Predictions of a model fitted to DFT for known or invented materials.

formula; space group; case; theory; surface energy [J/m²]
Rb3IrH6; Fm-3m; (100) surface; ML-r2SCAN+rVV10; 0.3